Rough figures, taken from calculations and perturbed at random

formula	symmetry	system	functional	binding energy of the pair in charge state -3 [eV]
HfZrO4	Pc	first-neighbour pair formed by Ti occupying one Hf site and substitutional Sc on the Hf site, an ordered alloy	approximate HSE06	-0.29